A fitted model's guesses for known or invented materials.

yttrium bismuth selenide YBiSe3 (P21/m), Pb_Bi / ML-DD-RSH-CAM (remark: further charges may be stable) / transition level above valence band (0/-1): 0.28 eV
Ta2O5 (C2/c), W on Ta's site / ML-r2SCAN with HSE06 band edges (remark: further charges may be stable) / transition level above valence band (0/-1): 4.05 eV